Estimated by a model fitted to DFT

We ran surrogate r2SCAN+rVV10 on orthorhombic Ag2SO4(111) grown on cubic RbAu(110) and found that its separation work is 1.03 J/m^2.

We ran surrogate r2SCAN+rVV10 on orthorhombic PtGe2(110) grown on orthorhombic FeAl3Si2(001) and found that its separation work is 2.4 J/m^2.

We ran surrogate r2SCAN+rVV10 on hexagonal Hf5Si3(10-10) grown on TiSi2(010) (Cmcm) and found that its separation work is 4.16 J/m^2.

When tetragonal CuAl2(110) grown on cubic YPt3(111) is calculated with surrogate r2SCAN+rVV10, the separation work is 3.54 J/m^2.

When tetragonal Si3Ge(110) [diamond structure (100)] grown on tetragonal WO3(001) is calculated with surrogate r2SCAN+rVV10, the separation work is 1.72 J/m^2.

We ran surrogate r2SCAN+rVV10 on hexagonal Ho(0001) grown on cubic Rb2S(111) (remark: this method failed a lab check: work of separation) and found that its separation work is 0.58 J/m^2.

We ran surrogate r2SCAN+rVV10 on cubic Al(111) grown on cubic Ir(110) and found that its separation work is 5.65 J/m^2.

We ran surrogate r2SCAN+rVV10 on rhombohedral GaF3(10-14) grown on orthorhombic BeSiN2(010) and found that its separation work is 2.43 J/m^2.